ML-r²SCAN gives Ca3Al2WO9 (P-3m1) (300 K) a wave-like tunneling share of κL in percent of 13.6.